# Approximate values from a learned model (not simulated directly)

* non-crystalline GeSiSe (atomic ratio Ge:Si:Se = 54:33:13): ML-r2SCAN+rVV10 (remark: a learned potential made the glass) formation energy 0.09 eV/atom
* Ti$_{4}$CuO$_{2}$ (Im$\bar{3}$, cubic): ML-DFT-r2SCAN average linear thermal expansion coefficient at 300 K 8.5 ppm/°C